Predictions of a model fitted to DFT for known or invented materials.

ML-r2SCAN+rVV10 run on monoclinic potassium lithium bromide (K5LiBr6) (space group C2/m), (102) facet, from the bulk band edges finished: valence band maximum below the vacuum level = 6.09 eV
ML-DFT-HSE06 run on rhombohedral strontium silver antimonide (SrAgSb) (space group R-3), (11-26) facet, from the bulk band edges finished: valence band maximum below the vacuum level = 3.37 eV
ML-DFT-HSE06 run on CuGaO2 (space group R-3m), (01-12) surface, from the bulk band edges finished: valence band maximum below the vacuum level = 5.72 eV
ML-DFT-HSE06 run on monoclinic thallium niobium oxide (Tl2Nb4O11) (space group C2), (30-1) facet, from the bulk band edges finished: valence band maximum below the vacuum level = 7.34 eV
ML-r2SCAN+U run on (010) triclinic NiO10Te2V2 surface (space group P-1), from the bulk band edges finished: valence band maximum below the vacuum level = 7.37 eV
ML-r2SCAN+rVV10 run on (101) tetragonal ordered In0.5Al0.5Sb surface (space group I-42d), from the bulk band edges finished: valence band maximum below the vacuum level = 4.70 eV
ML-r2SCAN+rVV10 run on Sr2IBrF2 (space group P4mm), (001) surface, from the bulk band edges finished: valence band maximum below the vacuum level = 7.28 eV
ML-DFT-HSE06 run on MgH2 (space group Pnma), (001) surface, from the bulk band edges finished: valence band maximum below the vacuum level = 6.43 eV
ML-DFT-HSE06 run on monoclinic nickel(II) selenate (NiSeO4) (space group C2/c), (001) facet, from the bulk band edges finished: valence band maximum below the vacuum level = 9.12 eV
ML-DFT-r2SCAN run on (100) zircon-type holmium orthoarsenate surface, from the bulk band edges (remark: 4f levels left out) finished: valence band maximum below the vacuum level = 8.34 eV
ML-DFT-HSE06 run on (10-1) monoclinic Bi3S6Sb surface (space group P2_1/m), from the bulk band edges finished: valence band maximum below the vacuum level = 5.77 eV
ML-DFT-r2SCAN run on (111) triclinic Ba2O10UV2 surface (space group P-1), from the bulk band edges finished: valence band maximum below the vacuum level = 7.24 eV
ML-DFT-HSE06 run on (10-1) monoclinic AsCu2O7V surface (space group Cm), from the bulk band edges finished: valence band maximum below the vacuum level = 8.76 eV
ML-DFT-HSE06 run on HgSiN2 (space group Pna21), (110) surface, from the bulk band edges finished: valence band maximum below the vacuum level = 6.02 eV
ML-DFT-HSE06 run on (11-20) hexagonal Na6O4Te surface (space group P6_3mc), from the bulk band edges finished: valence band maximum below the vacuum level = 2.72 eV
ML-DFT-HSE06 run on rhombohedral gold iridium sulfide (AuIrS2) (space group R-3m), (11-20) facet, from the bulk band edges finished: valence band maximum below the vacuum level = 6.05 eV